Learned estimates of DFT results for known or invented materials (not simulated directly)

ML-hybrid DFT (HSE06) run on barytocalcite BaCa(CO3)2, nitrogen replacing oxygen (NO) (remark: further charges may be stable) finished: charge-state transition level (+/0) referenced to the VBM = 0.8 eV
ML-r2SCAN with HSE06 band edges run on Ga3ScP4 (space group P-43m), antisite phosphorus on the gallium sublattice (PGa) (remark: further charges may be stable) finished: charge-state transition level (+/0) referenced to the VBM = 1.3 eV